Estimated by a model fitted to DFT

P63/mcm Ti5Si3 (10-11) with a Fm-3m Rh (110) overlayer / estimated r2SCAN+rVV10 / work per unit area to separate the interface into two free surfaces 5.85 J/m²
P63/mmc Os (0001) with a Fm-3m Ni (111) overlayer / estimated r2SCAN+rVV10 / work per unit area to separate the interface into two free surfaces 5.09 J/m²
Fd-3m MgAl2O4 (100) with an I-4 ZnIn2Se4 (100) overlayer / estimated r2SCAN+rVV10 / work per unit area to separate the interface into two free surfaces 1.12 J/m²
F-43m InAs(110) on R-3m BaTiF6(01-12) / estimated r2SCAN+rVV10 / work per unit area to separate the interface into two free surfaces 0.26 J/m²
interface between CuAu (101) and SrF2 (110) / estimated r2SCAN+rVV10 (remark: this method failed a lab check: a work of adhesion's change between two substrates) / reversible work per unit area to separate the interface into two free surfaces 0.46 J/m²
interface between La (111) and Ta2B (101) / estimated r2SCAN+rVV10 (remark: this method has passed no lab check, and failed one on pairs that react) / reversible work per unit area to separate the interface into two free surfaces 3.1 J/m²
Ama2 Sr2SnS4 (100) with a Pm-3n Nb3Pt (110) overlayer / estimated r2SCAN+rVV10 (remark: this method failed a lab check: work of separation) / work per unit area to separate the interface into two free surfaces 2.71 J/m²
interface between Sr (111) and Al-terminated Ti3AlC2 (0001) / estimated r2SCAN+rVV10 (remark: this method has passed no lab check, and failed one on pairs that react) / reversible work per unit area to separate the interface into two free surfaces 1.6 J/m²
Fm-3m MgO (100) with an Im-3m Cr (110) overlayer / estimated r2SCAN+rVV10 (remark: this method failed a lab check: work of separation) / work per unit area to separate the interface into two free surfaces 0.94 J/m²
P-62m Pd2Si(11-21) on P63/mmc Re(0001) / estimated r2SCAN+rVV10 / work per unit area to separate the interface into two free surfaces 4.21 J/m²
Fd-3m LaNi2 (110) with a Fm-3m Ag (100) overlayer / estimated r2SCAN+rVV10 / work per unit area to separate the interface into two free surfaces 2.32 J/m²
interface between Co (0001) and TaN-terminated ε-TaN-structured TaN (0001) / estimated r2SCAN+rVV10 (remark: this method has passed no lab check, and failed one on pairs that react) / reversible work per unit area to separate the interface into two free surfaces 2.74 J/m²
Be(0001) on ZrO2(111) (baddeleyite structure) / estimated r2SCAN+rVV10 (remark: this method failed a lab check: a work of adhesion's change between two substrates) / reversible work per unit area to separate the interface into two free surfaces 1.19 J/m²
Pnnm CuSe2 (010) with a P-421c Pd4Se (001) overlayer / estimated r2SCAN+rVV10 / work per unit area to separate the interface into two free surfaces 2.07 J/m²
P63/mmc Zr (10-10) with a P-31c Ti6O (10-10) overlayer / estimated r2SCAN+rVV10 / work per unit area to separate the interface into two free surfaces 4.12 J/m²
I4/mcm TiSb2 (110) with a P63/mmc Be (10-10) overlayer / estimated r2SCAN+rVV10 / work per unit area to separate the interface into two free surfaces 2.11 J/m²
Fdd2 Au2O3 (110) with a F-43m CdS (110) overlayer / estimated r2SCAN+rVV10 / work per unit area to separate the interface into two free surfaces 2.21 J/m²
interface between Ag (111) and Re-terminated ReB2 (0001) / estimated r2SCAN+rVV10 (remark: this method has passed no lab check, and failed one on pairs that react) / reversible work per unit area to separate the interface into two free surfaces 2.98 J/m²
P21/c La2Si2O7 (011) with a Pnma HfSi (110) overlayer / estimated r2SCAN+rVV10 (remark: this method failed a lab check: work of separation) / work per unit area to separate the interface into two free surfaces 1.17 J/m²
F-43m InSb (100) with a F-43m ScPtSb (110) overlayer / estimated r2SCAN+rVV10 / work per unit area to separate the interface into two free surfaces 1.28 J/m²
Fm-3m LaMg3 (100) with a P4/mmm FePt (101) overlayer / estimated r2SCAN+rVV10 / work per unit area to separate the interface into two free surfaces 3.03 J/m²
Fm-3m Al (110) with a P63/mmc Ti2InN (0001) overlayer / estimated r2SCAN+rVV10 / work per unit area to separate the interface into two free surfaces 3.66 J/m²
Im-3m Cs(110) on Fm-3m PtIn2(111) / estimated r2SCAN+rVV10 / work per unit area to separate the interface into two free surfaces 0.76 J/m²
C2/m Ni3Sn4 (001) with a P213 PdGa (110) overlayer / estimated r2SCAN+rVV10 / work per unit area to separate the interface into two free surfaces 2.08 J/m²